Rough figures, taken from calculations and perturbed at random

When a substitutional S impurity at the O site neighboring a substitutional Si impurity at the Hf site in monoclinic hafnium oxide (space group P2_1/c) is calculated with approximate HSE06 (remark: the host may rearrange around S_O–Si_Hf(+8); S_O–Si_Hf(+8) may not be converged; S_O(+8) may not be converged; a level of S_O–Si_Hf may be missing), the pair binding energy (positive if bound) for S_O^8+ + Si_Hf^0 ⇌ (S_O–Si_Hf)^8+ is 3.4 eV.